Rough figures, taken from calculations and perturbed at random.

The predicted (0/2−) CTL below the CBM for a F–H defect pair (F$_\text{O}$–H$_\text{i}$) in baddeleyite (ZrO$_2$) (remark: at or just beyond a band edge in HSE06), using approximate HSE06, is -0.4 eV.
[approximate r2SCAN] The (5+/3+) CTL above the VBM for a Cl–N defect pair (Cl$_\text{O}$–N$_\text{O}$) in monoclinic ZrO$_2$ (P2$_1$/c, no. 14) (remark: Cl_O–N_O(+5) may not be converged) is about 0.26 eV.
The approximate r²SCAN (VASP, unrelaxed, k points: 2) value of the change in electron Schottky barrier height for B in a void on the film side of the a-Ti$_{0.50}$Ge$_{0.50}$/Ge interface (sample 2, site 1, coordinated by 3 Ti and 5 Ge) is -0.1 eV.
Estimated E$_{bind}$ (neutral pair from neutral constituents, positive means attraction) for a Be–Hf defect pair (Be$_\text{Al}$–Hf$_\text{Al}$) in AlN (approximate HSE06): about 4.37 eV.
The valence band discontinuity ΔE$_v$ (positive if higher in the film) obtained with approximate r²SCAN+rVV10 with HSE06 band edges for hexagonal ZnO(11-20) grown on orthorhombic InPO$_4$(011) is about 1.4 eV.
With approximate HSE06, the ΔE (main interface site → interstitial site in bulk GaAs) for interfacial Li_i in GaAs/Ge(110) (1.46×10¹⁴/cm²) is about 0.1 eV.
The entry for a vacancy–H defect pair (Vac$_\text{B}$–H$_\text{i}$) in BN (F-43m, no. 216) records the approximate r2SCAN (+/0) CTL above the VBM as about -0.18 eV.
